Machine-learning estimates, not calculations

Fm-3m DyH2(111) on P6222 NbSi2(10-10) | estimated r²SCAN+rVV10 | separation work: 2.27 J m-2
Pnma Fe3C(110) on I4/mmm Pr2O2Te(101) | estimated r²SCAN+rVV10 (remark: this method failed a lab check: work of separation) | separation work: 1.43 J m-2
Ti(10-10) [P6_3/mmc] grown on TaSb2(10-1) [C2/m] | estimated r²SCAN+rVV10 | separation work: 3.07 J m-2
Zr5Te6(10-10) [P-3m1] grown on CoPt(101) [P4/mmm] | estimated r²SCAN+rVV10 | separation work: 2.39 J m-2
HfB12(110) [Fm-3m] grown on Nb3Pt(110) [Pm-3n] | estimated r²SCAN+rVV10 | separation work: 5.97 J m-2
Y3Ge5(001) [Fdd2] grown on SrMg(100) [Pm-3m] | estimated r²SCAN+rVV10 | separation work: 1.9 J m-2
AlSb(110) [F-43m] grown on ZrO2(110) [Fm-3m] | estimated r²SCAN+rVV10 | separation work: 1.29 J m-2
Im-3m Mo(110) on Pnma SrRuO3(010) | estimated r²SCAN+rVV10 | separation work: 4.26 J m-2
I4/mcm CuAl2(110) on P6/mmm NbB2(0001) | estimated r²SCAN+rVV10 | separation work: 4.09 J m-2
P42/nmc Nb4O5(201) on R-3m RbLuO2(0001) | estimated r²SCAN+rVV10 (remark: this method failed a lab check: work of separation) | separation work: 0.35 J m-2
Fd-3m LaRh2(110) on P-4m2 AlGaAs2(112) [zincblende (110)] | estimated r²SCAN+rVV10 (remark: this method failed a lab check: work of separation) | separation work: 2.43 J m-2
BaPd(111) [Cmcm] grown on Ba2ZnAs2(110) [Ibam] | estimated r²SCAN+rVV10 (remark: this method failed a lab check: work of separation) | separation work: 0.77 J m-2
NiSi(001) [Pnma] grown on Fe(110) [Im-3m] | estimated r²SCAN+rVV10 | separation work: 3.69 J m-2
NbSe3(001) [P2_1/m] grown on ScAl3(110) [Pm-3m] | estimated r²SCAN+rVV10 | separation work: 1.7 J m-2
R-3c NdAlO3(11-20) on Fm-3m CdF2(110) | estimated r²SCAN+rVV10 | separation work: 1.75 J m-2
WC(11-20) [P-6m2] grown on Ag3Sn(021) [Pmmn] | estimated r²SCAN+rVV10 | separation work: 2.45 J m-2